Estimates for ideal, clean interfaces

| crystal | theory | work of separation [J/m2] |
|---|---|---|
| orthorhombic Nb5B6 (010)/cubic ThP (100) interface | ML-predicted r2SCAN+rVV10 | 2.72 |
| hexagonal Ti (10-10)/cubic Co2FeSi (110) interface | ML-predicted r2SCAN+rVV10 | 4.85 |